Surrogate-model predictions

Cmcm CaAg(010) on Pm-3n V3Sn(100) / surrogate r2SCAN+rVV10 / ideal work of separation: 1.96 J/m^2
PbI2(0001) [P6_3mc]/Te4O9(0001) [R-3] interface / surrogate r2SCAN+rVV10 / ideal work of separation: 0.22 J/m^2
Sb(0001) [R-3m]/W(111) [Im-3m] interface / surrogate r2SCAN+rVV10 / ideal work of separation: 2.89 J/m^2
C2/m Ni3Sn4(100) on P-3m1 CaZn2P2(0001) / surrogate r2SCAN+rVV10 (remark: this method failed a lab check: work of separation) / ideal work of separation: 1.73 J/m^2
P63/mmc Sr(0001) on Fd-3m MgAl2O4(111) / surrogate r2SCAN+rVV10 (remark: this method failed a lab check: work of separation) / ideal work of separation: 2.62 J/m^2
Pnnm PtGe2(110) on P6/mmm LaGa2(10-12) / surrogate r2SCAN+rVV10 / ideal work of separation: 2.35 J/m^2
Ru(10-11) [P6_3/mmc]/Mg2SiO4(100) [Pnma] interface / surrogate r2SCAN+rVV10 (remark: this method failed a lab check: work of separation) / ideal work of separation: 1.2 J/m^2
NdZn(100) [Pm-3m]/C(0001) [P6_3/mmc] interface / surrogate r2SCAN+rVV10 / ideal work of separation: 0.8 J/m^2